Estimates for ideal, clean interfaces

Crystal  Theory  Remark  Result
tetragonal Zr$_{5}$Te$_{4}$(100)/cubic CdTe(110) stack  estimated r2SCAN+rVV10  this method failed a lab check: work of separation  work per unit area to separate the interface into two free surfaces 0.33 J m-2
P63/mcm Y5Si3(10-10) on Fm-3m TiN(100)  estimated r2SCAN+rVV10  -  work per unit area to separate the interface into two free surfaces 1.68 J m-2
MAX-phase V$_{2}$GaC(0001)/trigonal Ti$_{3}$O(0001) stack  estimated r2SCAN+rVV10  -  work per unit area to separate the interface into two free surfaces 5.06 J m-2
R-3 CaSnF6(11-20) on R-3 CaPdF6(01-12)  estimated r2SCAN+rVV10  -  work per unit area to separate the interface into two free surfaces 0.63 J m-2
MAX-phase Ti$_{2}$GaN(0001)/bcc Li(111) stack  estimated r2SCAN+rVV10  -  work per unit area to separate the interface into two free surfaces 2.19 J m-2
Im-3m W(110) on Fm-3m CsH(100)  estimated r2SCAN+rVV10  this method failed a lab check: work of separation  work per unit area to separate the interface into two free surfaces 0.98 J m-2
P-421m BaS3(001) on Fm-3m CaO(100)  estimated r2SCAN+rVV10  -  work per unit area to separate the interface into two free surfaces 0.32 J m-2
Fm-3m Pt(100) on P63mc KSnAs(10-10)  estimated r2SCAN+rVV10  this method failed a lab check: work of separation  work per unit area to separate the interface into two free surfaces 2.34 J m-2
P4mm BaTiO3(210) on C2/m Ga2O3(100)  estimated r2SCAN+rVV10  -  work per unit area to separate the interface into two free surfaces 0.91 J m-2
Fm-3m VH2(111) on P63/mmc Ti2AlC(0001)  estimated r2SCAN+rVV10  -  work per unit area to separate the interface into two free surfaces 4.41 J m-2
I4/mcm TiSb2(101) on Pnma PdSi(111)  estimated r2SCAN+rVV10  -  work per unit area to separate the interface into two free surfaces 1.95 J m-2
I4/mmm Ba2ZnN2(101) on P4/nmm NdSF(001)  estimated r2SCAN+rVV10  -  work per unit area to separate the interface into two free surfaces 0.57 J m-2
bcc Ta(110)/hexagonal CdSe(10$\bar{1}$0) stack  estimated r2SCAN+rVV10  this method failed a lab check: work of separation  work per unit area to separate the interface into two free surfaces 1.93 J m-2
β′-TaRu(101)/tetragonal Sr$_{4}$As$_{2}$O(101) stack  estimated r2SCAN+rVV10  this method failed a lab check: work of separation  work per unit area to separate the interface into two free surfaces 1.77 J m-2
hexagonal Ti$_{2}$GaC(0001)/C15 YRh$_{2}$(111) stack  estimated r2SCAN+rVV10  -  work per unit area to separate the interface into two free surfaces 3.65 J m-2
L10 MnPt(110)/pyrochlore Bi$_{2}$Ru$_{2}$O$_{7}$(111) stack  estimated r2SCAN+rVV10  -  work per unit area to separate the interface into two free surfaces 2.47 J m-2
Fm-3m Co2MnGe(110) on P21/m TaSe3(10-2)  estimated r2SCAN+rVV10  -  work per unit area to separate the interface into two free surfaces 1.33 J m-2
Ni$_{2}$Si(100) (Co2Si structure) covered by Rh(001)  estimated r2SCAN+rVV10  this method has passed no lab check, and failed one on pairs that react  reversible work per unit area to separate the interface into two free surfaces 4.39 J m-2
tetragonal TaAs(101)/rhombohedral RbErS$_{2}$(0001) stack  estimated r2SCAN+rVV10  this method failed a lab check: work of separation  work per unit area to separate the interface into two free surfaces 0.35 J m-2
Pm-3m NdCd(110) on P63/mmc WS2(0001)  estimated r2SCAN+rVV10  this method failed a lab check: work of separation  work per unit area to separate the interface into two free surfaces 0.94 J m-2
P6/mmm ThIr5(11-21) on P63/mmc Cd(0001)  estimated r2SCAN+rVV10  -  work per unit area to separate the interface into two free surfaces 2.76 J m-2
tetragonal Mo$_{2}$B(211)/hexagonal WC(10$\bar{1}$1) stack  estimated r2SCAN+rVV10  -  work per unit area to separate the interface into two free surfaces 5.22 J m-2
P63/mmc Hf2S(0001) on Pm-3m HoTl(111)  estimated r2SCAN+rVV10  -  work per unit area to separate the interface into two free surfaces 2.74 J m-2
cubic CaO(100)/cubic SrTe(100) stack  estimated r2SCAN+rVV10  -  work per unit area to separate the interface into two free surfaces 0.57 J m-2